Estimated by a model fitted to DFT

formula, theory, remark, work of separation [J/m²]
Bi(0001) deposited on CaO(001), ML-predicted r2SCAN+rVV10, this method failed a lab check: a work of adhesion's change between two substrates, 0.4
P4/mmm NbRu(101) on P212121 KAs(001), ML-predicted r2SCAN+rVV10, this method failed a lab check: work of separation, 2
tetragonal TeO2(101) with a rock-salt LuN(100) overlayer, ML-predicted r2SCAN+rVV10, -, 1.4
Pm-3m HoRh(110) on Fd-3m Bi2Ru2O7(110), ML-predicted r2SCAN+rVV10, -, 3.7
hexagonal Mg(10-11) with a cubic TiN(100) overlayer, ML-predicted r2SCAN+rVV10, -, 1.6
antifluorite K2S(111) with a hexagonal BeO(0001)A overlayer, ML-predicted r2SCAN+rVV10, -, 0.9
Sn(100) deposited on Ta-ended Ta2N(10−11), ML-predicted r2SCAN+rVV10, "this method has passed no lab check, and failed one on pairs that react", 3.2
cubic SnTe(100) with a monoclinic MgV2O6(001) overlayer, ML-predicted r2SCAN+rVV10, -, 0.4